Estimated by a model fitted to DFT

Compound & Method & Remark & Work of separation [J/m^2] \\
\hline
δ-TaNi3(001)/B1 ErAs(100) & surrogate r2SCAN+rVV10 & - & 2.6 \\
I4/mcm Co2B(211) on Fm-3m Fe3Al(110) & surrogate r2SCAN+rVV10 & - & 4.5 \\
hexagonal Be(0001)/cubic PtAl(111) & surrogate r2SCAN+rVV10 & - & 3.6 \\
3C-Ag(110)/tetragonal Pt2Si(112) & surrogate r2SCAN+rVV10 & - & 2.6 \\
orthorhombic Ta5B6(010)/trigonal MgBr2(0001) & surrogate r2SCAN+rVV10 & this method failed a lab check: work of separation & 0.3 \\
I-42d CuPN2(100) on Pnma GeSe(100) & surrogate r2SCAN+rVV10 & - & 1.7 \\
tetragonal BiOBr(001)/tetragonal AlInAs2(100) [zincblende (110)] & surrogate r2SCAN+rVV10 & - & 0.2 \\
delafossite PtCoO2(0001)/B2 ThTe(111) & surrogate r2SCAN+rVV10 & - & 5.3 \\
tetragonal Fe2B(001)/cubic BeS(100) & surrogate r2SCAN+rVV10 & this method failed a lab check: work of separation & 2 \\
Pm-3m YbHg(110) on Fd-3m Bi2Sn2O7(110) & surrogate r2SCAN+rVV10 & this method failed a lab check: work of separation & 2.4 \\
ζ-Fe2N-type V2C(110)/D0a Cu3Al(100) & surrogate r2SCAN+rVV10 & - & 3.6 \\
Fm-3m ZrB12(111) on Pnma TiB(001) & surrogate r2SCAN+rVV10 & - & 5 \\
tetragonal Zr2Si(101)/tetragonal NbRu(110) & surrogate r2SCAN+rVV10 & - & 4.5 \\
Fm-3m NaI(110) on P213 FeSi(100) & surrogate r2SCAN+rVV10 & - & 0.8 \\
cubic Pd3Sn(110)/hexagonal Hf5Ge3(10-11) & surrogate r2SCAN+rVV10 & - & 4 \\
Co(0001) on BaWO4(001) & surrogate r2SCAN+rVV10 & this method failed a lab check: a work of adhesion's change between two substrates & 0.8 \\
body-centered cubic Mo(110)/tetragonal NbP(001) & surrogate r2SCAN+rVV10 & - & 4.7 \\
I41/amd Sn(101) on R-3m Bi(0001) & surrogate r2SCAN+rVV10 & - & 0.6 \\
tetragonal VNi3(001)/cubic NaF(100) & surrogate r2SCAN+rVV10 & this method failed a lab check: work of separation & 0.6 \\
cubic V3Si(100)/rutile-type RuO2(100) & surrogate r2SCAN+rVV10 & - & 5.5 \\
orthorhombic Bi2SiO5(100)/normal spinel MgIn2S4(100) & surrogate r2SCAN+rVV10 & - & 1.2 \\
cubic SrO(100)/tetragonal Cu2WS4(001) & surrogate r2SCAN+rVV10 & - & 0.4 \\
cubic RhSi(110)/rhombohedral NaLuS2(10-14) & surrogate r2SCAN+rVV10 & this method failed a lab check: work of separation & 0.8 \\
γ-Ni(111)/Co2Si-type Ni2Ge(100) & surrogate r2SCAN+rVV10 & - & 3.4 \\